Estimated by a model fitted to DFT

hexagonal BN, B-site Hf next to B-site P / ML-HSE (remark: shallow levels aren't counted) / (+3/+2) thermodynamic transition level above the valence band edge: 1.8 eV
hexagonal BeO (space group No. 186), interstitial vanadium diffusion, wurtzite, 3+ charge state / surrogate r²SCAN / migration barrier: 1.8 eV
wurtzite ZnO (space group No. 186), Zn-site Cu next to Zn-site Cu / surrogate HSE / binding energy (positive if bound) for EF at the CBM: 0.22 eV
zinc-blende CdTe (space group F-43m), La on Cd's site next to interstitial Fe / surrogate HSE / binding energy (positive if bound) for neutral pair from neutral constituents: 0.14 eV
rhombohedral LaAlO3, O-site N next to Al-site Nb / ML-predicted HSE (remark: shallow levels aren't counted) / (+6/+5) thermodynamic transition level below the conduction band edge: 5.13 eV
zinc-blende SiGe, Si-site P next to Ge-site Pd, ordered arrangement of the alloy atoms / surrogate HSE / binding energy (positive if bound) for (P_Si-Pd_Ge)^× formed from P_Si^• + Pd_Ge′: 0.74 eV
orthorhombic Si2N2O (space group No. 36), N-site F next to Si-site Ta / estimated HSE (remark: shallow levels aren't counted) / (-2/-3) thermodynamic transition level above the valence band edge: 6.07 eV
alpha-quartz SiO2 (space group No. 154), Si-site Ga next to Si-site Sn / ML-estimated HSE / binding energy (positive if bound) for (Ga_Si-Sn_Si)^• formed from Ga_Si^• + Sn_Si^×: 0.17 eV
cubic CaF2 (space group No. 225), Ca-site Si next to an interstitial Be atom / ML-predicted HSE / binding energy (positive if bound) for (Si_Ca-Be_i)^•• formed from Si_Ca^× + Be_i^••: 2.33 eV
argutite (GeO2), Ge-site K next to a vacancy on the Ge sublattice / ML-estimated HSE (remark: shallow levels aren't counted) / (0/-1) thermodynamic transition level below the conduction band edge: 2.6 eV
C (space group Fd-3m), Be on C's site next to Ti on C's site / surrogate HSE / binding energy (positive if bound) for EF at the VBM: 4.61 eV
wurtzite GaN (space group P63mc), F on N's site next to La on Ga's site / ML-estimated HSE / binding energy (positive if bound) for (F_N-La_Ga)^× formed from F_N^× + La_Ga^×: 1.1 eV